## Sr8AgGa2 (C2/m)
ML-r2SCAN meta-GGA results
compression modulus: 19.1 GPa

## NiV6Te6 (P-62m)
ML-HSE06 hybrid DFT results
predicted energy gap: 0.00 eV

## Sr₃Mg₂HfAs₆ (C2/m)
ML-r2SCAN+rVV10 results
plasma frequency: 2.98 eV

## Sc7Ta2MnAl4Pt6 (I4/mmm), (001) surface
ML-r2SCAN meta-GGA results
surface energy γ: 1.59 J m⁻²

## SiInO₂ (R3̄m)
ML-r2SCAN+rVV10 results
compression modulus: 86 GPa

## CdZnSe₂ (Cm), Al atom occupying a Zn lattice site
ML-HSE06 hybrid DFT results
remark: further charges may be stable
(+1/0) defect level above the top of the valence band: 1.83 eV

## AuRh (Pnma), (011) surface
ML-r2SCAN meta-GGA results
vacuum work function: 5.13 eV

## Al (P6₃/mmc), isolated Bi impurity
ML-r2SCAN meta-GGA results
solution energy relative to the elemental solute: 1.82 eV

## scandium niobate (010) [P2/c] covered by Zr₂Se(100) [Pnnm]
ML-r2SCAN+rVV10 with HSE06 band edges results
remark: this method failed a lab check
Schottky barrier height for electrons: 0.69 eV

## Fe₈₀La₁₀B₁₀ amorphous alloy (at.%)
ML-r2SCAN meta-GGA results
remark: a learned potential made the glass
ΔEf: 0.11 eV/atom

## amorphous Ti49Si36Al15 oxynitride with 27% N
an ML model of a learned potential results
mass per unit volume: 3.45 g/cm3

## SrRuN₂ (I4̄2d), (102) facet
ML-r2SCAN meta-GGA results
vacuum work function: 3.15 eV